Within ML-r2SCAN+rVV10, an orthorhombic V6Si5(010)/rhombohedral SrCN2(01-12) stack (remark: this method failed a lab check) is found to have a work of separation of 1.0 J m-2.
Within ML-r2SCAN+rVV10, P63mc AlN(10-10) on P3121 GeO2(10-11) (remark: this method failed a lab check) is found to have a work of separation of 2.6 J m-2.
a cubic TaC(100)/tetragonal AcOBr(001) stack was studied in ML-r2SCAN+rVV10 (remark: this method failed a lab check), where its work of separation equals 0.4 J m-2.
Within ML-r2SCAN+rVV10, a rock-salt LiF(100)/orthorhombic Sr2In2O5(100) stack (remark: this method failed a lab check) is found to have a work of separation of 0.6 J m-2.
Within ML-r2SCAN+rVV10, a monoclinic ZrO2(110)/rhombohedral La4Ti3O12(01-12) stack (remark: this method failed a lab check) is found to have a work of separation of 2.1 J m-2.
a cubic In2O3(100)/cubic HoTe(100) stack was studied in ML-r2SCAN+rVV10 (remark: this method failed a lab check), where its work of separation equals 2.5 J m-2.
Within ML-r2SCAN+rVV10, P4/nmm PbClF(001) on Pm-3m BaZrO3(100) (remark: this method failed a lab check) is found to have a work of separation of 0.6 J m-2.
Fm-3m Ag(111) on R-3 ZnSnF6(01-12), fit 2 was studied in ML-r2SCAN+rVV10 (remark: this method failed a lab check), where its work of separation equals 0.4 J m-2.
an A15 Nb3Te(110)/zinc-blende ZnTe(110) stack was studied in ML-r2SCAN+rVV10 (remark: this method failed a lab check), where its work of separation equals 2.5 J m-2.
an orthorhombic Na2PtO2(001)/tetragonal BiOF(001) stack was studied in ML-r2SCAN+rVV10 (remark: this method failed a lab check), where its work of separation equals 0.6 J m-2.
an orthorhombic NiGe(101)/orthorhombic Ca3AsN(100) stack was studied in ML-r2SCAN+rVV10 (remark: this method failed a lab check), where its work of separation equals 1.6 J m-2.
Within ML-r2SCAN+rVV10, a cubic BaF2(110)/tetragonal Sr3Ti2O7(001) stack (remark: this method failed a lab check) is found to have a work of separation of 0.7 J m-2.
Within ML-r2SCAN+rVV10, a fcc Au(111)/hexagonal Na3Sb(0001) stack (remark: this method failed a lab check) is found to have a work of separation of 1.0 J m-2.
a rhombohedral RbSmSe2(10-14)/trigonal AgScSe2(0001) stack was studied in ML-r2SCAN+rVV10 (remark: this method failed a lab check), where its work of separation equals 1.0 J m-2.
Within ML-r2SCAN+rVV10, a tetragonal Mo5Si3(110)/L12 NbRh3(100) stack (remark: this method failed a lab check) is found to have a work of separation of 5.2 J m-2.
Within ML-r2SCAN+rVV10, a hexagonal PdTe(10-11)/cubic AuZn(110) stack, coincidence cell 2 (remark: this method failed a lab check) is found to have a work of separation of 1.6 J m-2.
Within ML-r2SCAN+rVV10, a bcc Na(100)/thortveitite-type In2Si2O7(010) stack (remark: this method failed a lab check) is found to have a work of separation of 1.9 J m-2.
Within ML-r2SCAN+rVV10, a tetragonal YSi2(103)/trigonal La2O2S(0001) stack (remark: this method failed a lab check) is found to have a work of separation of 0.9 J m-2.
Within ML-r2SCAN+rVV10, Fddd TiSi2(010) on Pm-3m TmMg(100) (remark: this method failed a lab check) is found to have a work of separation of 3.0 J m-2.
a tetragonal Co2B(101)/hexagonal SrIn2P2(0001) stack was studied in ML-r2SCAN+rVV10 (remark: this method failed a lab check), where its work of separation equals 2.7 J m-2.
Within ML-r2SCAN+rVV10, a tetragonal Ba2CaWO6(001)/rhombohedral BaSnF6(10-10) stack (remark: this method failed a lab check) is found to have a work of separation of 1.1 J m-2.
a hexagonal Pd2Si(10-10)/hexagonal LaSeF(10-10) stack was studied in ML-r2SCAN+rVV10 (remark: this method failed a lab check), where its work of separation equals 0.8 J m-2.
P21/m V2O5(001) on I41/a BaWO4(101) was studied in ML-r2SCAN+rVV10 (remark: this method failed a lab check), where its work of separation equals 0.3 J m-2.
a hexagonal MoTe2(0001)/orthorhombic PtSi(011) stack, coincidence cell 3 was studied in ML-r2SCAN+rVV10 (remark: this method failed a lab check), where its work of separation equals 0.6 J m-2.
a cubic Ir(100)/cubic AlP(100) stack was studied in ML-r2SCAN+rVV10 (remark: this method failed a lab check), where its work of separation equals 4.6 J m-2.
Within ML-r2SCAN+rVV10, P4/nmm ZrSiS(001) on P3221 SiO2(10-10) (remark: this method failed a lab check) is found to have a work of separation of 1.2 J m-2.
Within ML-r2SCAN+rVV10, an orthorhombic GeSe(100)/orthorhombic NbB(010) stack (remark: this method failed a lab check) is found to have a work of separation of 3.0 J m-2.
R-3 CaSnO3(01-12) on I4/mcm CuAl2(211) was studied in ML-r2SCAN+rVV10 (remark: this method failed a lab check), where its work of separation equals 2.0 J m-2.
Within ML-r2SCAN+rVV10, I4/mmm WSi2(101) on P4/nmm Bi2OS2(001) (remark: this method failed a lab check) is found to have a work of separation of 1.1 J m-2.
a rhombohedral RbNdSe2(0001)/X1-La2SiO5(010) stack was studied in ML-r2SCAN+rVV10 (remark: this method failed a lab check), where its work of separation equals 0.4 J m-2.
Within ML-r2SCAN+rVV10, a zinc-blende AlSb(110)/CsLaS2(10-14) (R-3m) stack (remark: this method failed a lab check) is found to have a work of separation of 0.5 J m-2.
Within ML-r2SCAN+rVV10, a fcc Pt(111)/rock-salt InTe(111) stack (remark: this method failed a lab check) is found to have a work of separation of 2.3 J m-2.